Surrogate-model predictions

Td-TaIrTe4(001) covered by MAX-phase Zr2InN(0001) / ML-r2SCAN+rVV10 / work of separation: 1.63 J/m²
cubic LaMg(100) covered by hexagonal Ru(10-10) / ML-r2SCAN+rVV10 / work of separation: 3.68 J/m²
Zn(0001) on RuB2(110) (ruthenium diboride structure) / ML-r2SCAN+rVV10 (remark: this method has passed no lab check, and failed one on pairs that react) / work of separation: 1.94 J/m²
tetragonal CdZnTe2(100) [zincblende (110)] covered by orthorhombic FeAl6(001) / ML-r2SCAN+rVV10 (remark: this method failed a lab check: work of separation) / work of separation: 1.09 J/m²
cubic ScSe(100) covered by monoclinic TiO(20-1) / ML-r2SCAN+rVV10 / work of separation: 0.91 J/m²
trigonal La2O2S(0001) covered by hexagonal K3Bi(0001) / ML-r2SCAN+rVV10 / work of separation: 0.29 J/m²
Im-3m Ta(110) on Imma BaAg2(112) / ML-r2SCAN+rVV10 / work of separation: 2.18 J/m²
tetragonal HfH2(101) covered by B2 YAg(110) / ML-r2SCAN+rVV10 / work of separation: 1.99 J/m²
interface between Au(111) and CrB-structured YSi(010) / ML-r2SCAN+rVV10 (remark: this method has passed no lab check, and failed one on pairs that react) / work of separation: 2.52 J/m²
P-AuBr(001) covered by cubic TiIr3(110) / ML-r2SCAN+rVV10 (remark: this method failed a lab check: work of separation) / work of separation: 1.05 J/m²
orthorhombic NiSi(001) covered by tetragonal NbAs(103) / ML-r2SCAN+rVV10 / work of separation: 2.59 J/m²
Sr(111) on TiAl-ended Ti3AlN(111) (antiperovskite structure) / ML-r2SCAN+rVV10 (remark: this method has passed no lab check, and failed one on pairs that react) / work of separation: 1.71 J/m²
hexagonal Ti2GaC(0001) covered by cubic SrPd2(100) / ML-r2SCAN+rVV10 / work of separation: 3.28 J/m²
Cmcm CaAg(001) on I4/mcm CuAl2(101) / ML-r2SCAN+rVV10 / work of separation: 1.94 J/m²
Fm-3m ThN(111) on Pnma SnSe(100) / ML-r2SCAN+rVV10 (remark: this method failed a lab check: work of separation) / work of separation: 1.77 J/m²
interface between Ir(111) and B-terminated aluminium diboride-structured ScB2(11−21) / ML-r2SCAN+rVV10 (remark: this method has passed no lab check, and failed one on pairs that react) / work of separation: 5.27 J/m²